Estimates for ideal, clean interfaces

{"compound": "Pd(111) on Pd2Si(11−21)", "method": "surrogate r2SCAN+rVV10", "remark": "this method has passed no lab check, and failed one on pairs that react", "work of separation W_sep [J/m²]": 3.85}